Estimated by a model fitted to DFT

According to ML-predicted HSE, the Ca–Ca complex (CaHf–CaHf) in monoclinic HfO2 (P21/c, no. 14) (remark: shallow levels aren't counted) has a (0/-) thermodynamic transition level above the valence band edge of 1.07 eV.